{"compound": "Ag5Ge2Te7", "space_group": "C2", "method": "ML-r2SCAN+rVV10", "ρλ along the most favorable axis [×10⁻¹⁶ Ω m²]": 41}
{"compound": "Y2S3", "space_group": "C2/m", "system": "(010) surface, from the bulk band edges", "method": "ML-r2SCAN meta-GGA", "E_vac − E_CBM [eV]": 3.4}
{"compound": "Rb2Ag2TiF12", "space_group": "C2/m", "method": "ML-r2SCAN meta-GGA", "cohesive energy [eV/atom]": 3.7}
{"compound": "TiNiP2", "space_group": "P6_3/mmc", "method": "ML-r2SCAN meta-GGA", "CIE 1976 lightness": 75}
{"compound": "Ccce AuSn4(010) on Im-3m W(110)", "method": "ML-r2SCAN+rVV10", "contact potential difference [eV]": -0.7}
{"compound": "MnScGaS4", "space_group": "Imma", "method": "ML-r2SCAN meta-GGA", "F_vib including zero-point energy at 298 K [meV atom⁻¹]": -4}
{"compound": "Mo8Si15", "space_group": "C2/m", "method": "ML-r2SCAN meta-GGA", "Fermi velocity vF (rms) [×10⁵ m/s]": 3.9}
{"compound": "C16H14N2O4Pb", "space_group": "C2/c", "system": "at 300 K", "method": "ML-r2SCAN meta-GGA", "median group speed of heat-conducting phonon modes [km/s]": 1.8}
{"compound": "tin tungstate", "space_group": "P-1", "method": "ML-HSE06 hybrid DFT", "reflectance in the transparent region below the gap": 0.15}
{"compound": "Li3Sc4Zn3Cu4Au2", "space_group": "R-3m", "method": "ML-r2SCAN meta-GGA", "interband ε2 at 1 eV": 36}
{"compound": "In8Fe2Ni8Pt3", "space_group": "Immm", "method": "ML-r2SCAN meta-GGA", "smallest eigenvalue of the unscreened plasma frequency tensor [eV]": 3.0}
{"compound": "RaCoCrS4", "space_group": "Pma2", "method": "ML-r2SCAN meta-GGA", "estimated volumetric deformation potential of the energy gap [eV]": 1.0}
{"compound": "Ba3Al2N4", "space_group": "Pm", "method": "ML-r2SCAN meta-GGA", "mean atomic volume [Å3/atom]": 18}
{"compound": "La8Al11", "space_group": "Imm2", "method": "ML-r2SCAN meta-GGA", "D(EF) [per eV per atom]": 0.63}
{"compound": "Y2Ga3Ge", "space_group": "Pmm2", "method": "ML-r2SCAN meta-GGA", "interband ε2 at 3 eV": 14}
{"compound": "CsScSeS", "space_group": "R3m", "method": "ML-r2SCAN meta-GGA", "arithmetic mean of the phonon frequencies [cm⁻¹]": 150}